# A fitted model's guesses for known or invented materials (not first-principles results)

1. film of CaMg₂N₂(0001) on PrSF(001): ML-r²SCAN+rVV10 with HSE06 band edges (remark: 4f levels left out) conduction band offset of CaMg₂N₂ with respect to PrSF 3.07 eV
2. film of Au₂O₃(100) on WO₃(001): ML-r²SCAN+rVV10 with HSE06 band edges conduction band offset of Au₂O₃ with respect to WO₃ 1.50 eV
3. film of Sr₂Ta₂O₇(010) on Lu₂Si₂O₇(010): ML-r²SCAN+rVV10 with HSE06 band edges conduction band offset of Sr₂Ta₂O₇ with respect to Lu₂Si₂O₇ -2.97 eV
4. film of MgTe(112̄0) on NaMgF₃(101): ML-r²SCAN+rVV10 with HSE06 band edges conduction band offset of MgTe with respect to NaMgF₃ -1.35 eV
5. Pmn21 Cu2MgSiS4(010) on Pmc21 AlGaN2(100) [wurtzite (11-20)]: ML-r²SCAN+rVV10 with HSE06 band edges conduction band offset of Cu₂MgSiS₄ with respect to AlGaN₂ -0.22 eV
6. film of SrO₂(001) on InP(110), lattice match 2: ML-r²SCAN+rVV10 with HSE06 band edges conduction band offset of SrO₂ with respect to InP 2.15 eV
7. film of MgBr₂(0001) on MgO(100): ML-r²SCAN+rVV10 with HSE06 band edges conduction band offset of MgBr₂ with respect to MgO -2.91 eV
8. P-4m2 InGaAs2(100) [zincblende (110)] on I-42d CuAlS2(101): ML-r²SCAN+rVV10 with HSE06 band edges conduction band offset of InGaAs₂ with respect to CuAlS₂ -1.73 eV
9. C2/c BiVO4(11-1) on P63/mmc MoS2(0001): ML-r²SCAN+rVV10 with HSE06 band edges conduction band offset of BiVO₄ with respect to MoS₂ 1.01 eV
10. Fm-3m RbH(100) on P-3m1 Ge2Sb2Te5(0001): ML-r²SCAN+rVV10 with HSE06 band edges conduction band offset of RbH with respect to Ge₂Sb₂Te₅ 3.46 eV
11. Pm-3m SrTiO3(100) on P21/c Ca3WO6(001): ML-r²SCAN+rVV10 with HSE06 band edges conduction band offset of SrTiO₃ with respect to Ca₃WO₆ -0.65 eV
12. film of SrF₂(110) on SrTiO₃(110), lattice match 2: ML-r²SCAN+rVV10 with HSE06 band edges conduction band offset of SrF₂ with respect to SrTiO₃ 2.55 eV